Machine-learning estimates, not calculations

surrogate r2SCAN+rVV10 gives a Sb(0001) coating on Co-terminated CoSi(111) (FeSi structure) (remark: this method has passed no lab check, and failed one on pairs that react) an interfacial cleavage energy of 1.02 J/m2.

surrogate r2SCAN+rVV10 gives I-42d CdSnP2(100) on Pa-3 PtP2(100) a work of separation (WoS) of 1.42 J/m2.

surrogate r2SCAN+rVV10 predicts that CdS(11-20) (P63mc) covered by Ti6Ge5(110) (Ibam) (remark: this method failed a lab check: work of separation) has a work of separation (WoS) of 1.77 J/m2.

surrogate r2SCAN+rVV10 gives ZnSnAs2(110) (I-42d) covered by YSi2(11-20) (P6/mmm) (remark: this method failed a lab check: work of separation) a work of separation (WoS) of 0.9 J/m2.